formula  space group  method  mean interband ε2 from 800 to 2500 nm
Y<sub>2</sub>Sc<sub>4</sub>AlSb<sub>2</sub>Pd<sub>7</sub>  I4mm  ML-DFT-r2SCAN  31
In<sub>2</sub>AuY<sub>3</sub>  P4/mmm  ML-DFT-r2SCAN  30
WFe<sub>12</sub>Zn<sub>21</sub>Sc<sub>28</sub>  P4/mmm  ML-DFT-r2SCAN  32
YTi4Ru5  P63mc  ML-DFT-r2SCAN  25
Ti4ZnPdAu2  C2  ML-DFT-r2SCAN  37
Pd<sub>5</sub>CaAs<sub>2</sub>  Immm  ML-DFT-r2SCAN  33
Ni11Te15PtSe6  C2/m  ML-r2SCAN+rVV10  44
Ir<sub>3</sub>Sn<sub>3</sub>S  Cmcm  ML-r2SCAN+rVV10  23
Pt<sub>5</sub>Mg<sub>6</sub>B  P2/m  ML-DFT-r2SCAN  39
ZnAuBa<sub>2</sub>N  P2<sub>1</sub>/m  ML-r2SCAN+rVV10  14
Ir<sub>9</sub>MoNb<sub>2</sub>  P4/mmm  ML-DFT-r2SCAN  40
IrAuBa<sub>6</sub>  I4/mmm  ML-DFT-r2SCAN  22
Ga<sub>2</sub>Fe<sub>6</sub>B  Fm-3m  ML-DFT-r2SCAN  38
AuTi<sub>3</sub>Sb<sub>5</sub>  P2<sub>1</sub>/m  ML-DFT-r2SCAN  34
Al<sub>3</sub>Ru<sub>2</sub>La  Cmcm  ML-DFT-r2SCAN  42
SnTaRhSc  F-43m  ML-DFT-r2SCAN  17
MnMoWTa  F-43m  ML-DFT-r2SCAN  45
CrMo<sub>3</sub>  Pm-3n  ML-DFT-r2SCAN  76
W<sub>2</sub>Pd  Fd-3m  ML-DFT-r2SCAN  45
SrFe2Rh  Cmcm  ML-DFT-r2SCAN  29
Y4Zn3Sb8  P-4m2  ML-r2SCAN+rVV10  16
Os<sub>2</sub>NpZr<sub>2</sub>Ca<sub>2</sub>Sr<sub>2</sub>  P4mm  ML-DFT-r2SCAN  30
CuPd<sub>3</sub>Sr<sub>2</sub>Si<sub>2</sub>  P3m1  ML-DFT-r2SCAN  11
Sn<sub>4</sub>Ni<sub>6</sub>La  P2<sub>1</sub>/c  ML-DFT-r2SCAN  38
Hf2CoCuSi2  P3m1  ML-DFT-r2SCAN  24
Y<sub>9</sub>V<sub>3</sub>Si<sub>12</sub>Ag<sub>4</sub>Ge<sub>8</sub>  I4/mmm  ML-DFT-r2SCAN  32
MoNGe  P-62m  ML-DFT-r2SCAN  14
PdCu<sub>8</sub>In<sub>3</sub>La<sub>2</sub>Sr<sub>5</sub>  Immm  ML-DFT-r2SCAN  35
AuCu<sub>2</sub>Pd<sub>5</sub>  I4/mmm  ML-DFT-r2SCAN  33
Zn<sub>13</sub>La  P2<sub>1</sub>/m  ML-DFT-r2SCAN  54
Ir<sub>3</sub>ScSr<sub>2</sub>  P-3m1  ML-DFT-r2SCAN  23
Ca6Pt5Ag  Cmmm  ML-DFT-r2SCAN  42